Estimates, from a fitted model

compound | ML-estimated Poisson's ratio
F-43m ZnRhNi2As2 0.35
Y2TaIO5 0.28
TiTa2 0.37
F2 0.27
Ho3NbO6.3Te0.7 0.29
La(MnAl2)4 0.18
OV2 (#191) 0.28
Ti2V8In9N 0.25
BaSm2In2O7 0.29
Mg3Sc0.0597Sb1.4328Y0.4975Te0.01 0.26
BaDy2Al2O7 (#139) 0.25
Nb0.952B1.98Si0.02 0.21
Si2B 0.19
Li2.92K0.08TaB0.076O4.115 0.25
LiBa4P3O12 0.29
Ru0.97Ir0.03 0.25
Amm2 TmCoS2 0.27
AsNi5 0.34
Tl3Pd 0.38
Mn2TiAu2 0.32
TlAs (#221) 0.32
Br4Pb 0.31
CH4KP4 0.28
ZrCrBi 0.26